Surrogate-model predictions

surrogate HSE gives a pair made of Fe incorporated on the Zn sublattice and S incorporated on the Te sublattice in sphalerite zinc telluride a binding energy E_b (Fermi energy at the conduction band edge, energy cost of separating the pair) of 0.22 eV.